Estimated by a model fitted to DFT

When the Mg_Zr–Se_O pair in baddeleyite (zirconia) is calculated with ML-predicted HSE06 hybrid DFT (remark: shallow levels aren't counted), the E(0/-2) - E_VBM is 2.33 eV. We ran ML-HSE06 hybrid DFT on Zr on Hf's site next to interstitial Be in monoclinic HfO2 in P21/c (remark: shallow levels aren't counted) and found that its E(0/-1) - E_VBM is 5.39 eV. When the Be_Al–P_Al pair in wurtzite aluminum nitride is calculated with ML-HSE06 hybrid DFT (remark: shallow levels aren't counted), the E(-1/-3) - E_VBM is 5.39 eV. When the Sn_La–Ti_La pair in rhombohedral lanthanum aluminate in R-3c is calculated with surrogate HSE06 hybrid DFT (remark: shallow levels aren't counted), the E(+1/-1) - E_VBM is 3.77 eV. When the As_N–La_Ga pair in hexagonal gallium nitride is calculated with estimated HSE06 hybrid DFT (remark: shallow levels aren't counted), the E(+3/+2) - E_VBM is 0.08 eV. We ran ML-HSE06 hybrid DFT on the Bi_C–Ga_Si pair in 4H-silicon carbide (remark: shallow levels aren't counted) and found that its E(+1/0) - E_VBM is 0.98 eV. When the B_Mg–Sn_Mg pair in B1 magnesium oxide is calculated with ML-predicted HSE06 hybrid DFT (remark: shallow levels aren't counted), the E(+1/0) - E_VBM is 5.62 eV. When the Al_Ti–Ni_i pair in tetragonal strontium titanate in I4/mcm is calculated with ML-HSE06 hybrid DFT (remark: shallow levels aren't counted), the E(+1/0) - E_VBM is 1.91 eV.